Estimates, from a fitted model

Columns: ML-estimated band gap energy [eV]; ML-estimated high-frequency dielectric constant; ML-estimated hardness [GPa]; ML-estimated thermal conductivity [W/(m K)]
As1 K1 O8 S2, 5.4 2.69 2.62 1.99
Cd2 F25 Mn3 Pt3 Rb3, 3.1 2.42 2.31 1.10
Gd2ZnO4, 4.6 4.02 6.5 3.53
NaHf2N3, 2.7 6.6 12.0 9.2
N1.9O0.1, 6.4 1.96 0.59 1.60
Cd0.7Hg0.3Te, 0.73 8.5 0.60 1.17
Ag2 Cd1 S4 Si1, 2.7 5.5 1.94 0.56
strontium samarium oxide (I4/mmm, No. 139), 5.1 4.06 6.3 2.07
In0.76Ga0.24CuTe2, 1.1 9.8 1.94 3.12
Li1 Te2 Yb1, 1.4 8.1 1.63 1.29
K1 La1 S4 Si1, 3.9 4.73 2.29 1.18
Ni0.8Co0.2Se2, 0.36 15.9 3.92 2.88
Ag1.475Cu1.475SbSe4, 0.47 12.7 1.42 0.69